an ML model of the study of adsorption in HSE06+D4 (starting from r2SCAN's structures) gives a (0001)-oriented surface of Mg2BaZn3P4 (No. 164) an E_ads of NH3 (HSE06+D4) of -0.9 eV. ML-r2SCAN meta-GGA predicts that a PdSn4 contact to GaAs(100) has an areal energy density of the interface of 0.6 J m⁻². ML-r2SCAN meta-GGA gives the silicon–tantalum anti-site defect pair in pentatantalum trisilicide (Ta5Si3) (No. 140) (charge: 0) an E_f (close antisite pair) of 4.1 eV. ML-r2SCAN+rVV10 gives Rh(001) on GaPO4(01−12) (berlinite structure) (remark: this method failed a lab check) an interface separation energy of 1.2 J m⁻².